Neural-network predictions for known or invented materials (not first-principles results):

| Compound | Space group | Theory | Result |
|---|---|---|---|
| CrFe₇Pd₃Pt₅ | #160 | ML-r2SCAN meta-GGA | ferromagnetic stabilization energy relative to the lowest competing magnetic order -27 meV per magnetic atom |
| IrNi₉Pt₂ | #123 | ML-r2SCAN meta-GGA | DOS at E_F with SOC 1.2 per eV per atom |